Ba12B8Pd3Au (R3m) was studied in ML-r2SCAN, where its maximum Drude plasma frequency equals 1.6 eV.
Sc6SbO3 (P21/m) was studied in ML-r2SCAN, where its maximum Drude plasma frequency equals 2.0 eV.
Within ML-r2SCAN, tetragonal YPtNi2 (I-4m2, no. 119) is found to have a maximum Drude plasma frequency of 3.6 eV.
Within ML-r2SCAN, Zr3Ru2Pd (P4/mmm) is found to have a maximum Drude plasma frequency of 4.9 eV.
Within ML-r2SCAN, orthorhombic Cu2SbTeSe2 (Cmc2_1, no. 36) is found to have a maximum Drude plasma frequency of 2.4 eV.
tetragonal ZrNb2Cr (P4/mmm, no. 123) was studied in ML-r2SCAN, where its maximum Drude plasma frequency equals 5.8 eV.
tetragonal Sr2TiIr5B2 (P4/mbm, no. 127) was studied in ML-r2SCAN, where its maximum Drude plasma frequency equals 4.2 eV.
tetragonal Ho2Zn2In (P4/mbm, no. 127) was studied in ML-r2SCAN, where its maximum Drude plasma frequency equals 4.7 eV.
Within ML-r2SCAN, Ti4N3 (Cmmm) is found to have a maximum Drude plasma frequency of 4.3 eV.
Within ML-r2SCAN, hexagonal Hf3Zr2Ge3 (P6_3/mcm, no. 193) is found to have a maximum Drude plasma frequency of 3.6 eV.
tetragonal Sr3YAlPt10 (I4/mmm, no. 139) was studied in ML-r2SCAN, where its maximum Drude plasma frequency equals 3.3 eV.
Within ML-r2SCAN, orthorhombic Eu6Si3Ni2Ir4 (Immm, no. 71) is found to have a maximum Drude plasma frequency of 2.2 eV.